Compound	Symmetry	Method	E_g (r2SCAN+SOC) [eV]
ZnGaAlGeP4	I-4	ML-r2SCAN + SOC	1.51
MgK2RbH4	Cmcm, orthorhombic	ML-r2SCAN + SOC	0.63
Sn26H26Ru6SO19	Cc	ML-r2SCAN + SOC	1.66
TiSiGe3Se13	Pm	ML-r2SCAN + SOC	0.72
RbSr3Be3B3O9F4	R3m, rhombohedral	ML-r2SCAN + SOC	5.56
tetragonal TaYBa2O6	-	ML-r2SCAN + SOC	4.04
RbK5I6	C2/m	ML-r2SCAN + SOC	4.37
NaKB2H8	R-3m, rhombohedral	ML-r2SCAN + SOC	6.74
BeSe	C2/c, monoclinic	ML-r2SCAN + SOC	3.23
Rb2Mo3O12Te	Immm, orthorhombic	ML-r2SCAN + SOC	2.71
Mg7Ge8Br22(Br2)	C2/m	ML-r2SCAN + SOC	2.31
PtBaO3	C222_1, orthorhombic	ML-r2SCAN + SOC	1.80
ZnSiAs2	I-42d, tetragonal	ML-r2SCAN + SOC	1.35
C24H24I6N12O2	P-1, triclinic	ML-r2SCAN + SOC	1.16
NaCsSiSe2S	Cc, monoclinic	ML-r2SCAN + SOC	3.00
P15H17BiO4	P-1	ML-r2SCAN + SOC	1.96
InNa3Sb2	P2_1/c, monoclinic	ML-r2SCAN + SOC	0.66
HgCs2GeTe4	I-42m, tetragonal	ML-r2SCAN + SOC	0.58
MgSrOS	Pca2_1, orthorhombic	ML-r2SCAN + SOC	3.60
C12H8F2O2S	C2/c	ML-r2SCAN + SOC	3.86
NiZrGe	F-43m, cubic	ML-r2SCAN + SOC	0.75
Rb2SHI	P2_1/m, monoclinic	ML-r2SCAN + SOC	3.93
HScTi2O6	C2/c, monoclinic	ML-r2SCAN + SOC	3.88
HgLi2Cl4	I-42m, tetragonal	ML-r2SCAN + SOC	3.39